| Compound | Space group | System | Method | Remark | Result |
|---|---|---|---|---|---|
| CdZn2Mg3As4(011) surface | P-1, triclinic | - | ML-r²SCAN+rVV10 | - | ionization potential (IP) 4.44 eV |
| amorphous Sb10Te90 | - | - | ML-HSE06 | a learned potential made the glass | predicted band gap E_g excluding band-tail states 1.06 eV |
| BaCu3SbO5 | P2221 | Cu and Ba on each other's sites, charge: 0 | ML-r2SCAN | - | antisite pair formation energy (nearby sites) 2.60 eV |
| Nb impurity in Ru at T = 550 K | - | - | ML-r2SCAN | - | free energy of grain boundary segregation -0.32 eV |
| Ge2MoO7 | I2_12_12_1, orthorhombic | temperature: 300 | ML-r2SCAN | - | r2SCAN-BTE orientationally averaged lattice thermal conductivity at 300 K in the isotopically pure limit 3.16 W/m-K |
| In7V8Mg3Ba10Ge2 | P-3m1, trigonal | - | ML-r2SCAN | - | predicted band gap E_g 0.00 eV |
| single-layer MoTe2 with a Ta2S5 overlayer | - | - | ML-r²SCAN with hybrid band edges | a learned potential made the glass; this method failed a lab check | conduction-band offset ΔE_c (barrier for electrons) 0.38 eV |
| AgSb(PO4)2 | P-3 | - | ML-r2SCAN | - | elastic shear modulus 27.6 GPa |
| Mg12Si17Bi7(001) surface | Amm2, orthorhombic | - | ML-r2SCAN | - | γ_surf 0.37 J m⁻² |
| PdO2(20-21) surface | P6_3/mmc, hexagonal | - | ML-r2SCAN | - | ionization potential (IP) 6.71 eV |
| Bi3CaSr2Li3(10-11) surface | P6_3/mcm, hexagonal | - | ML-r2SCAN | - | ionization potential (IP) 3.25 eV |
| ordered Hg0.75Zn0.25Te | P-43m, cubic | - | ML-r²SCAN+rVV10 | - | mean linear CTE at 300 K 5.8 ppm/K |
| IrSc6As2 | P-62m, hexagonal | - | ML-r2SCAN | - | elastic shear modulus 47.1 GPa |
| Cs2SeBr6 | Fm-3m, cubic | - | ML-r²SCAN and r²SCAN+rVV10 | - | static dielectric constant 7.4 |
| Rh8Ag3Zn5Ti10 | F-43m, cubic | - | ML-r2SCAN | - | electron-phonon resistivity at 300 K 141 uOhm cm |
| Ni7MgBa8F32 | Pnma, orthorhombic | - | ML-r2SCAN | - | ε_∞ 2.51 |